ML-r2SCAN+U gives ZnAs<sub>2</sub>O<sub>4</sub> (space group P4<sub>2</sub>/mbc, #135) (at 300 K) a C<sub>V</sub> per unit volume of 2.28 MJ/(m³ K).